Estimated by a model fitted to DFT

When a nearest-neighbor Al(Ge)–Hᵢ pair in zinc-blende SiGe (ordered alloy) is calculated with estimated HSE06, the complex binding energy (isolated defects minus complex) for (Al(Ge)-Hᵢ)× formed from Al(Ge)′ + Hᵢ• is 0.79 eV.

When Ba on Sc's site next to Ga on O's site in cubic Sc2O3 (space group Ia-3) is calculated with ML-HSE06, the complex binding energy (isolated defects minus complex) for neutral pair from neutral constituents is 3.22 eV.

When a nearest-neighbor Clᵢ–Hᵢ pair in aluminum nitride AlN is calculated with ML-predicted HSE06, the complex binding energy (isolated defects minus complex) for Fermi energy at the conduction band edge is -0.03 eV.

When a nearest-neighbor Cl(O)–W(Zr) pair in monoclinic ZrO₂ (space group P2₁/c) is calculated with estimated HSE06, the complex binding energy (isolated defects minus complex) for Fermi energy at the conduction band edge is 1.05 eV.